Machine-learning estimates, not calculations

Q: What does surrogate HSE06 give for the Mn_Hf-N_O complex in monoclinic HfO2 (remark: shallow levels aren't counted)?
A: The position of the +1/0 level above the VBM is 2.13 eV.

Q: What does ML-predicted HSE06 give for the Nb-on-Si substitution adjacent to one Sr atom in place of a host Si atom in quartz (SiO2) [P3221] (remark: shallow levels aren't counted)?
A: The thermodynamic charge transition level (0/-1) from the valence band is 2.64 eV.

Task: estimate the surrogate HSE06 result for I on O's site next to N on O's site in β-Ga2O3 (remark: shallow levels aren't counted).
Answer: thermodynamic charge transition level (+1/0) from the valence band 2.01 eV

Task: estimate the ML-predicted HSE06 result for Ti substituting for C next to the Cr_i defect in 4H-SiC (remark: shallow levels aren't counted).
Answer: ε(+3/+2) above the valence band maximum 0.12 eV

Task: estimate the ML-estimated HSE06 result for the F_N-S_N pair in wurtzite GaN [P63mc] (remark: shallow levels aren't counted).
Answer: ε(+3/+1) − E_V 1.94 eV

Q: What does surrogate HSE06 give for lanthanum substituting for zirconium paired with tungsten in place of one zirconium atom in Hf0.5Zr0.5O2 in hafnia's polar orthorhombic form, with Hf and Zr in alternate (001) planes (remark: shallow levels aren't counted)?
A: The thermodynamic +2/+1 level above the valence band is 0.46 eV.

Q: What does ML-estimated HSE06 give for As at a site normally held by Zr as a nearest neighbour of one Sn atom in place of a host Zr atom in m-ZrO2 (remark: shallow levels aren't counted)?
A: The -1/-3 level relative to the VBM is 4.28 eV.

Q: What does ML-HSE06 give for As occupying one Ge site immediately neighbouring Pt occupying one Ge site in germanium (remark: shallow levels aren't counted)?
A: The transition level above valence band (+1/0) is 0.24 eV.

Task: estimate the surrogate HSE06 result for C at a site normally held by Al immediately neighbouring the Na_i defect in α-Al2O3 (remark: shallow levels aren't counted).
Answer: transition level for +2/+1 relative to the VBM 4.33 eV